Approximate values from a learned model:

Formula & Theory & Interface energy [J/m²] \\
\hline
interface between YRh and ZnO(0001) & ML-r2SCAN & -2.61 \\